Estimates for ideal, clean interfaces

Sr3V2O8(0001) with an In(101) overlayer was studied in ML-r²SCAN+rVV10 (remark: this method failed a lab check: work of separation), where its work of separation equals 0.54 J/m².
BaSb2O6(11-20) with a Pd(100) overlayer was studied in ML-r²SCAN+rVV10 (remark: this method failed a lab check: work of separation), where its work of separation equals 1.52 J/m².
C2/m NbSb2(001) on Fm-3m HoN(100) was studied in ML-r²SCAN+rVV10 (remark: this method failed a lab check: work of separation), where its work of separation equals 1.93 J/m².
WSi2(110) with an As(0001) overlayer was studied in ML-r²SCAN+rVV10, where its work of separation equals 1.42 J/m².